ML estimates.

crystal  symmetry  method  remark  maximum zone-center phonon frequency (no LO-TO splitting) [cm^-1]
ZrTi3Zn4O12 (zirconium titanium zinc oxide)  R-3, #148  ML-HSE  without LO-TO splitting  763
Ca3MgON2  P4/mmm, #123  ML-r²SCAN  without LO-TO splitting  613